Machine-learning estimates, not calculations

{"formula": "A-type lanthana", "case": "Be-Ge pair (Be_La–Ge_La)", "xc": "ML-HSE06", "remark": "shallow levels aren't counted", "(2−/0) charge transition level above the VBM [eV]": 3.49}
{"formula": "4H-silicon carbide", "case": "Fe-N pair (Fe_C–N_C)", "xc": "estimated HSE06", "remark": "shallow levels aren't counted", "(+/2+) charge transition level above the VBM [eV]": 0.83}
{"formula": "ordered Hf0.5Zr0.5O2", "sg": "Pc, monoclinic", "case": "Si-K pair (Si_O–K_i), ordered arrangement of the alloy atoms", "xc": "ML-estimated HSE06", "pairing energy (positive = bound) for Si_O^{2-} + K_i^{-} ⇌ (Si_O-K_i)^{3-} [eV]": 0.41}
{"formula": "rhombohedral LaAlO3", "sg": "R-3c", "case": "P on La's site next to interstitial Cr", "xc": "estimated HSE06", "pairing energy (positive = bound) for EF at the CBM [eV]": 1.97}
{"formula": "2H-tungsten diselenide", "case": "Si-Fe pair (Si_Se–Fe_i)", "xc": "estimated HSE06", "pairing energy (positive = bound) for neutral pair from neutral constituents [eV]": 2.34}
{"formula": "bixbyite indium(III) oxide", "sg": "Ia-3, cubic", "case": "Si-Y pair (Si_In–Y_In)", "xc": "ML-estimated HSE06", "pairing energy (positive = bound) for EF at the CBM [eV]": 0.19}
{"formula": "cubic diamond (carbon)", "case": "Zn-Be pair (Zn_C–Be_i)", "xc": "ML-HSE06", "pairing energy (positive = bound) for EF at midgap [eV]": 3.31}
{"formula": "h-BN", "case": "Cu-on-B substitution paired with a P-on-B substitution", "xc": "ML-estimated HSE06", "pairing energy (positive = bound) for Cu_B^{2-} + P_B^{+} ⇌ (Cu_B-P_B)^{-} [eV]": 2.37}
{"formula": "zincblende indium phosphide", "sg": "F-43m, cubic", "case": "Co-F pair (Co_i–F_i)", "xc": "estimated HSE06", "pairing energy (positive = bound) for EF at the CBM [eV]": 0.61}
{"formula": "MgO (magnesium oxide)", "sg": "Fm-3m, cubic", "case": "In-H pair (In_Mg–H_i)", "xc": "estimated HSE06", "pairing energy (positive = bound) for In_Mg^{+} + H_i^{-} ⇌ (In_Mg-H_i)^{0} [eV]": 0.84}
{"formula": "diamond cubic silicon", "case": "Bi-O pair (Bi_Si–O_Si)", "xc": "ML-estimated HSE06", "pairing energy (positive = bound) for Bi_Si^{+} + O_Si^{0} ⇌ (Bi_Si-O_Si)^{+} [eV]": 1.49}
{"formula": "monoclinic HfO2", "sg": "P21/c", "case": "La on Hf's site next to interstitial F", "xc": "ML-predicted HSE06", "pairing energy (positive = bound) for EF at the CBM [eV]": 0.43}
{"formula": "wurtzite GaN", "sg": "P63mc", "case": "F on N's site next to interstitial N", "xc": "estimated HSE06", "remark": "shallow levels aren't counted", "(+/2+) charge transition level above the VBM [eV]": 0.32}
{"formula": "wurtzite aluminum nitride", "sg": "P6_3mc, hexagonal", "case": "Si-C pair (Si_Al–C_i)", "xc": "estimated HSE06", "remark": "shallow levels aren't counted", "(+/2+) charge transition level above the VBM [eV]": 1.6}
{"formula": "ordered zincblende Si0.5Ge0.5", "case": "interstitial vanadium diffusion, -1 charge state", "xc": "ML-estimated r2SCAN", "migration barrier [eV]": 1.2}
{"formula": "θ-Al2O3", "sg": "C2/m", "case": "As on O's site next to interstitial Cu", "xc": "ML-predicted HSE06", "remark": "shallow levels aren't counted", "(0/+) charge transition level above the VBM [eV]": 2.91}